| Crystal | Symmetry | Case | Method | Migration barrier [eV] |
|---|---|---|---|---|
| Ho3RuC4 | Immm | C migration by the vacancy mechanism, path: the easiest | ML-r2SCAN on a learned potential's paths | 2.4 |
| LiCa₂Cu₄FeO₈ | P-1, No. 2 | vacancy-mediated O self-diffusion, ion charge: -2, path: the easiest | ML-HSE06 on a learned potential's paths | 0.9 |
| RaSiO3 | P212121 | Ra migration by the vacancy mechanism, charge: 2, path: the easiest | ML-r2SCAN on a learned potential's paths | 0.9 |
| Co₁₆NiRhSe₈S₈ | Fm-3m, No. 225 | vacancy-mediated Co self-diffusion, ion charge: 3, path: the easiest | ML-r2SCAN+rVV10 on a learned potential's paths | 1.6 |
| InTe | P63/mmc | In migration by the vacancy mechanism, path: the easiest | ML-r2SCAN on a learned potential's paths | 0.9 |
| Zr₁₁Fe₄ | Fm-3m, No. 225 | Zr hopping between interstitial positions, path: the easiest | ML-r2SCAN on a learned potential's paths | 0.7 |
| chromium nitride | P6₃mc, No. 186 | vacancy-mediated Cr self-diffusion, ion charge: 3, path: the easiest | ML-r2SCAN on a learned potential's paths | 2.3 |
| KNaNdNbO5 | P4/nmm | O migration by the vacancy mechanism, charge: -2, path: the easiest | ML-HSE06 on a learned potential's paths | 0.6 |
| BiSbS₃ | P2/m, No. 10 | vacancy-mediated S self-diffusion, ion charge: -2, path: the easiest | ML-r2SCAN+rVV10 on a learned potential's paths | 0.8 |
| Ti15Si9C | P2/c | Si migration by the vacancy mechanism, path: the easiest | ML-r2SCAN on a learned potential's paths | 1.8 |
| lithium niobate | R3c, No. 161 | Li hopping between interstitial positions, ion charge: 1, path: the easiest | ML-r2SCAN on a learned potential's paths | 0.8 |
| BeMnSe2 | I-42d | Be migration by the vacancy mechanism, charge: 1, path: the easiest | ML-HSE06 on a learned potential's paths | 1.2 |